Output of a DFT surrogate for real and hypothetical materials

Calculations on Sm₃Bi₅O₁₂ (space group I4̄3m, no. 217) with ML-DFT-r2SCAN yield a largest longitudinal g of 14 mV m/N.